Neural-network predictions for materials that may not exist:

Compound  Space group  Theory  Debye temp. [K]
SrPtGa5  No. 123  ML-r2SCAN meta-GGA  284
FeP2RuO8  P-1  ML-r²SCAN+U  536
Nb3Hf2Si4  No. 92  ML-r2SCAN meta-GGA  477
La2AgAu  No. 38  ML-r2SCAN meta-GGA  139